Estimates for ideal, clean interfaces

I4/mcm dihafnium silicide (211)/Pm-3m MgAu(111) interface by ML-r2SCAN+rVV10 => work of interfacial separation 2.6 J/m²
P4/mmm platinum manganese (001)/R-3m SmSI(0001) interface by ML-r2SCAN+rVV10 (remark: this method failed a lab check: work of separation) => work of interfacial separation 0.5 J/m²
Fm-3m lithium fluoride (100)/F-43m gallium antimonide (100) interface by ML-r2SCAN+rVV10 => work of interfacial separation 0.3 J/m²
titanium nitride (001) on a TiSi-terminated Mn5Si3-type pentatitanium trisilicide (10−11) substrate by ML-r2SCAN+rVV10 (remark: this method has passed no lab check, and failed one on pairs that react) => work of separation (WoS) 1.8 J/m²
P6₃mc cadmium sulfide (0001)A/P-3m1 SrZn₂As₂(0001) interface by ML-r2SCAN+rVV10 => work of interfacial separation 0.7 J/m²
Pm-3m FeNi3(100) on P4/mmm CoPt(001) by ML-r2SCAN+rVV10 => work of interfacial separation 4.8 J/m²
Cmcm BaPd(010)/I4/mmm tungsten disilicide (101) interface by ML-r2SCAN+rVV10 => work of interfacial separation 1.7 J/m²
Pnma SRO(010)/P-3m1 CaMg₂Sb₂(0001) interface by ML-r2SCAN+rVV10 (remark: this method failed a lab check: work of separation) => work of interfacial separation 2.5 J/m²
Pnma copper antimony disulfide (001)/P-4m2 InGaAs₂(001) [zincblende (100)] interface by ML-r2SCAN+rVV10 => work of interfacial separation 0.6 J/m²
palladium(001) on a rock salt-type titanium nitride (110) substrate by ML-r2SCAN+rVV10 (remark: this method has passed no lab check, and failed one on pairs that react) => work of separation (WoS) 3.5 J/m²
P4/nmm lanthanum oxychloride (001)/R-3m LiRhO₂(10-14) interface by ML-r2SCAN+rVV10 => work of interfacial separation 0.5 J/m²
barium(110) on a MgB-terminated aluminium diboride-type magnesium diboride (10−14) substrate by ML-r2SCAN+rVV10 (remark: this method has passed no lab check, and failed one on pairs that react) => work of separation (WoS) 1.6 J/m²
Pbcn FeAl3Si2(100) on P4/mmm FePd(001) by ML-r2SCAN+rVV10 => work of interfacial separation 3.7 J/m²
Cmce gallium(100)/I4/mmm tungsten disilicide (110) interface by ML-r2SCAN+rVV10 => work of interfacial separation 2.4 J/m²
I4/mmm indium(101)/Pm-3m SrTl(100) interface by ML-r2SCAN+rVV10 => work of interfacial separation 1.4 J/m²
antimony(0001) on an anti-rutile-type dititanium nitride (101) substrate by ML-r2SCAN+rVV10 (remark: this method has passed no lab check, and failed one on pairs that react) => work of separation (WoS) 2 J/m²
Cu3Au(111) on B-ended ZrB2(0001) (aluminium diboride structure) by ML-r2SCAN+rVV10 (remark: this method has passed no lab check, and failed one on pairs that react) => work of separation (WoS) 3.5 J/m²
P6₃/mmc Ti₂InN(0001)/Fm-3m PtIn₂(111) interface by ML-r2SCAN+rVV10 => work of interfacial separation 3 J/m²
Cmmm Nb₅B₆(010)/4H silicon carbide (10-10) interface by ML-r2SCAN+rVV10 (remark: this method failed a lab check: work of separation) => work of interfacial separation 4.6 J/m²
P4/mcc niobium tetratelluride (100)/Fm-3m calcium selenide (100) interface by ML-r2SCAN+rVV10 (remark: this method failed a lab check: work of separation) => work of interfacial separation 0.3 J/m²
I-4 Ti₃Ge(110)/P6₃/mmc lanthanum(0001) interface by ML-r2SCAN+rVV10 => work of interfacial separation 2.5 J/m²
P6₃mc Ru₇B₃(0001)/P6₃/mmc molybdenum ditelluride (0001) interface by ML-r2SCAN+rVV10 (remark: this method failed a lab check: work of separation) => work of interfacial separation 1.7 J/m²
P2₁2₁2 Pd₇Se₄(110)/Pnma molybdenum digermanide (001) interface by ML-r2SCAN+rVV10 => work of interfacial separation 2.7 J/m²
Pm-3m Ti₃AlN(110)/I4/mcm dinickel boride (101) interface by ML-r2SCAN+rVV10 => work of interfacial separation 4.5 J/m²